Approximate values: calculated results with some random noise added.

Approximate r2SCAN predicts the migration energy in the (0 0 1) plane for Zr(i) migration in rhombohedral yttrium oxyfluoride (R-3m, 4+ charge state) (remark: In r2SCAN the search met a form with two or more host atoms on other elements' sites, 3.4 eV under the path's top; The lowest form's or the saddle's largest moves, in the smaller cell and then in HSE06, add up to over 0.8 Å, so HSE06's value is less sure) to be about 3.9 eV.
Within approximate HSE06, the metastable (1+/0) thermodynamic transition level below the conduction band edge for Hf on the Al site next to Hf on the Al site (Hf(Al)–Hf(Al)) in rhombohedral perovskite lanthanum aluminate (remark: the host may rearrange around Hf_Al–Hf_Al(0)) comes to 0.41 eV.
What does approximate HSE06 give for the transfer energy from bulk Si to bulk Si0.5Ge0.5 of B replacing Ge or Si at the interface between Si0.5Ge0.5 and the Si(111) substrate (1.95×10¹⁴ atoms/cm²) (remark: the alloy is an ordered stand-in)? -0.40 eV.
Within approximate r2SCAN, the E_seg (from bulk Si) for interfacial H_i in Si0.75Ge0.25/Si(001) (1.69×10¹⁴ atoms/cm²) (remark: the alloy is an ordered stand-in) comes to 0.0 eV.
With exchange and correlation described by approximate HSE06, the binding energy Eb (EF = Ev + Eg/2, energy cost of separating the pair) for Zr on the Al site next to C on the O site (Zr(Al)–C(O)) in sapphire (alumina) is 1.50 eV.
Checked the approximate HSE06 E(impurity in Ge) − E(impurity in Si) for the Ge/Si(001) heterojunction with P on an interfacial Ge or Si site (1.69×10¹⁴ atoms/cm²) and got 0.40 eV.
In approximate HSE06, the segregation energy from bulk AlN associated with an interstitial fluorine atom at the interface of AlN grown on (0001)-oriented GaN (2.85×10¹⁴ atoms/cm²) is 0.3 eV.
Note on Pd migration by the interstitial mechanism in MgO (Fm-3m, rock-salt, charge 0): migration barrier for 3D diffusion with approximate r2SCAN is 0.35 eV.
The approximate HSE06 value of the migration energy (Em) parallel to [0 0 1] for S(i) migration in zircon-type ZrSiO4 (I4_1/amd, 2- charge state) (remark: In r2SCAN a form with the displaced host atom further from the guest, or the host further rearranged, lies up to 0.7 eV below the lowest compact form) is 0.15 eV.
The work per unit area to rigidly separate the interface that approximate r2SCAN+rVV10 assigns to the monolayer α-In2Se3 (octahedral In down)/Rh(111) interface is about 1.97 J/m².
The approximate r2SCAN result for the most negative segregation energy of Te in Pt at 450 K is about -0.90 eV.
Turning to S on the N site next to Li on the Al site (S(N)–Li(Al)) in wurtzite aluminum nitride, the approximate HSE06 (0/1−) thermodynamic transition level above the valence band edge amounts to about 1.30 eV.
According to approximate r2SCAN, the energy at the Ge site in bulk Si0.75Ge0.25 relative to the main interface site for Bi replacing Ge or Si at the interface between Si0.75Ge0.25 and the Si(110) substrate (1.19×10¹⁴ atoms/cm²) (remark: the alloy is an ordered stand-in) equals 0.00 eV.
